Machine-learning estimates, not calculations

compound & method & remark & interface separation energy [J/m2] \\
\hline
ZrTe(101̄1) (P6̄m2)/CoPt(101) (P4/mmm) interface & surrogate r²SCAN+rVV10 & - & 3.1 \\
Cu(110) (Fm3̄m)/TiSe(101̄0) (P6₃/mmc) interface & surrogate r²SCAN+rVV10 & - & 1.5 \\
Zr₂InN(0001) (P6₃/mmc)/NdSF(001) (P4/nmm) interface & surrogate r²SCAN+rVV10 & this method failed a lab check: work of separation & 2.5 \\
TbMg(100) (Pm3̄m)/HoTl(111) (Pm3̄m) interface & surrogate r²SCAN+rVV10 & - & 2.4 \\